Output of a DFT surrogate for possibly hypothetical materials (not first-principles results)

Compound	Space group	Functional	Remark	Result
Sr₅MgAl₂O₈Br₂	Fmm2	ML-r2SCAN	-	absolute value of the hydrostatic piezoelectric charge coefficient 1.05 pC/N
Ca₂Zn₃Ga₄P	P4̄m2	ML-r2SCAN	-	R at λ = 633 nm 56.0 %
In₂Ge₃Sb₂	Imm2	ML-r2SCAN	-	imaginary dielectric function ε2 (interband only) at 1 eV 15.2
F-terminated diamond(100)/HfNi₂Ga interface	-	ML-r2SCAN with HSE06 band edges	this method failed a lab check	hole barrier height 4.51 eV
BaSrCa₄F₁₂	P1	ML-r2SCAN	-	electron–LO-phonon coupling constant αe 4.6
CaNi₂Pd₃RuO₁₂	Cmm2	ML-r2SCAN+U	-	maximum plasma energy ħω_p 1.00 eV
Sc₉TaSi₃C	P4/mmm	ML-r2SCAN	-	estimated fundamental gap including spin–orbit effects 0.00 eV
Sc₂Ag₃Ge₄	Cmce	ML-r2SCAN	-	R at λ = 550 nm 57.8 %